Machine-learning estimates for known or invented materials (not calculations).

formula & symmetry & system & theory & result \\
\hline
BiAuS2 & R-3m, rhombohedral & - & ML-r2SCAN & κL (avg., isotopically pure, 300 K, r2SCAN-BTE) 3.19 W/m-K \\
Ca3V2O8 & P2_1/c, monoclinic & temperature: 300 & ML-r2SCAN & κL (avg., isotopically pure, 300 K, r2SCAN-BTE) 1.98 W/m-K \\
Ni2VO3(AsO4) & Cm & at 300 K & ML-r2SCAN & lattice contribution to thermal conductivity in the isotopically pure limit 3.7 W/m-K \\
Fe3As2S8 & R-3c, rhombohedral & at 300 K & ML-r2SCAN+rVV10 & lattice contribution to thermal conductivity in the isotopically pure limit 2.50 W/m-K \\
BeCdSi2P4 & I-42m, tetragonal & - & ML-r2SCAN & κL (avg., isotopically pure, 300 K, r2SCAN-BTE) 26.4 W/m-K \\
Na5HfAs3 & P2_1/c, monoclinic & - & ML-r2SCAN+rVV10 & κL (avg., isotopically pure, 300 K, r2SCAN-BTE) 0.96 W/m-K \\
NiH2CrO3 & Pna2_1, orthorhombic & at 300 K & ML-r2SCAN & lattice contribution to thermal conductivity in the isotopically pure limit 16.2 W/m-K \\
Pr2Ti3Zn3Bi4O18 & R-3m, rhombohedral & at 300 K & ML-r2SCAN & lattice contribution to thermal conductivity in the isotopically pure limit 1.44 W/m-K \\
La3Sc2Cu3S9 & R-3m, rhombohedral & at 300 K & ML-r2SCAN & lattice contribution to thermal conductivity in the isotopically pure limit 1.54 W/m-K \\
YCrSnO6 & Cc, monoclinic & at 300 K & ML-r2SCAN+U & lattice contribution to thermal conductivity in the isotopically pure limit 4.2 W/m-K \\
Ba3Zr2S7 & P2_1/m, monoclinic & temperature: 300 & ML-r2SCAN & κL (avg., isotopically pure, 300 K, r2SCAN-BTE) 0.99 W/m-K \\
SrScCuS3 & Pnma, orthorhombic & - & ML-r2SCAN & κL (avg., isotopically pure, 300 K, r2SCAN-BTE) 2.63 W/m-K \\
Ca3AlP3 & Cmce, orthorhombic & at 300 K & ML-r2SCAN & lattice contribution to thermal conductivity in the isotopically pure limit 2.86 W/m-K \\
Hf(AsO4)F & C2/m, monoclinic & at 300 K & ML-r2SCAN & lattice contribution to thermal conductivity in the isotopically pure limit 4.8 W/m-K \\
ScYO3 & C2221 & at 300 K & ML-r2SCAN & lattice contribution to thermal conductivity in the isotopically pure limit 5.1 W/m-K \\
Y2ScAlO6 & P2_1/c, monoclinic & at 300 K & ML-r2SCAN & lattice contribution to thermal conductivity in the isotopically pure limit 6.8 W/m-K \\